According to ML-r2SCAN+U and HSE06, WOI3 (P2_12_12_1) has a largest longitudinal component of the piezoelectric stress tensor in any direction of 0.64 C/m2.
According to ML-DFT-r2SCAN, calcium metasilicate (CaSiO3) (C2/c) (at 300 K) has a κ_lat (grain size 100 nm) of 2.31 W/m·K.